# A fitted model's guesses for known or invented materials (not calculations)

[ML-r2SCAN with hybrid band edges] amorphous Zr0.7Al0.3O1.35N0.34 on 4H-SiC (remark: a learned potential made the glass; this method failed a lab check): electron barrier = 0.09 eV
[ML-r2SCAN with hybrid band edges] gallium nitride covered by amorphous scandium pyrogermanate (remark: a learned potential made the glass; this method failed a lab check): electron barrier = 1.57 eV
[ML-r2SCAN with hybrid band edges] amorphous Si0.9Hf0.1O2 on InGaAs2 (remark: a learned potential made the glass; this method failed a lab check): electron barrier = 4.62 eV
[ML-r2SCAN with hybrid band edges] amorphous Ti0.8Si0.2O2 on Si (remark: a learned potential made the glass; this method failed a lab check): electron barrier = 0.36 eV
[ML-r2SCAN with hybrid band edges] gallium nitride covered by amorphous Hf₀.₆Nb₀.₄O₁.₆N₀.₄ (remark: a learned potential made the glass; this method failed a lab check): electron barrier = 0.59 eV
[ML-r2SCAN with hybrid band edges] 1L-MoS₂ covered by amorphous Si₀.₇Nd₀.₃O₁.₈₅ (remark: a learned potential made the glass; this method failed a lab check; 4f levels left out): electron barrier = 2.92 eV
[ML-r2SCAN with hybrid band edges] gallium nitride covered by amorphous TiₓSi₁₋ₓO₂ (x = 0.9) (remark: a learned potential made the glass; this method failed a lab check): electron barrier = 0.78 eV
[ML-r2SCAN with hybrid band edges] Si₃Ge covered by amorphous Ti₀.₈B₀.₂O₁.₃₈N₀.₃₅ (remark: a learned potential made the glass; this method failed a lab check): electron barrier = 0.26 eV
[ML-r2SCAN with hybrid band edges] 1L-WS₂ covered by amorphous Y₀.₉Si₀.₁O₁.₅₅ (remark: a learned potential made the glass; this method failed a lab check): electron barrier = 3.17 eV
[ML-r2SCAN with hybrid band edges] indium arsenide covered by amorphous SiZrO₄ (remark: a learned potential made the glass; this method failed a lab check): electron barrier = 3.83 eV
[ML-r2SCAN with hybrid band edges] gallium phosphide covered by amorphous Be₀.₆Zr₀.₄O₁.₄ (remark: a learned potential made the glass; this method failed a lab check): electron barrier = 1.59 eV
[ML-r2SCAN with hybrid band edges] 4H-SiC covered by amorphous Nb₀.₇Pr₀.₃O₂.₂ (remark: a learned potential made the glass; this method failed a lab check; 4f levels left out): electron barrier = -0.17 eV
[ML-r2SCAN with hybrid band edges] germanium covered by amorphous Si₀.₉Al₀.₁O₁.₉₅ (remark: a learned potential made the glass; this method failed a lab check): electron barrier = 4.42 eV
[ML-r2SCAN with hybrid band edges] 1L-WSe₂ covered by amorphous Ta₀.₈In₀.₂O₁.₉₇N₀.₂₂ (remark: a learned potential made the glass; this method failed a lab check): electron barrier = 0.22 eV
[ML-r2SCAN with hybrid band edges] 1L-WSe₂ covered by amorphous HfO₁.₇₁N₀.₁₉ (remark: a learned potential made the glass; this method failed a lab check): electron barrier = 1.47 eV
[ML-r2SCAN with hybrid band edges] amorphous Mg0.5Si0.5O0.91N0.39 on GaN (remark: a learned potential made the glass; this method failed a lab check): electron barrier = 2.33 eV